Surrogate-model predictions

We ran surrogate r²SCAN+rVV10 on P63/mmc MnBi(10-10) on Fm-3m NbN(100) and found that its work of separation is 0.8 J/m².